Approximate values: calculated results with some random noise added.

For a complex of In on the Ga site and Be on the Ga site in gallium mononitride, approximate HSE06 gives the pair binding energy (positive = bound) for neutral defects as 0.2 eV.
System: Al on Si's site next to interstitial H in beta-Si3N4 (P63/m); functional: approximate HSE06; pair binding energy (positive = bound) for neutral defects: about 4.21 eV.
The approximate HSE06 result for the pair binding energy (positive = bound) for neutral defects of a complex of a Ga monovacancy and Ge on the Ga site in gallium mononitride is about 3.2 eV.
Entry for a complex of Mg on the Al site and Hf on the Al site in aluminium nitride: approximate HSE06 pair binding energy (positive = bound) for neutral defects = 4.82 eV.
We consider interstitial H next to interstitial H in cubic BAs (F-43m), for which the approximate HSE06 pair binding energy (positive = bound) for neutral defects is 2.08 eV.
For a complex of La on the Zr site and Ga on the Zr site in m-zirconium(IV) oxide (remark: the host may rearrange around Ga_Zr–La_Zr(0)), the pair binding energy (positive = bound) for neutral defects expected from approximate HSE06 is 1.6 eV.
When a complex of C on the As site and B on the Ga site in gallium monoarsenide is treated with approximate HSE06, the pair binding energy (positive = bound) for neutral defects is about 0.01 eV.
We report the approximate HSE06 pair binding energy (positive = bound) for neutral defects for F on O's site next to interstitial H in α-quartz GeO2 (P3121) as 2.58 eV.
Approximate HSE06 pair binding energy (positive = bound) for neutral defects for C on O's site next to N on O's site in monoclinic ZrO2 (P21/c) (remark: a level of C_O–N_O may be missing): about 2.30 eV.
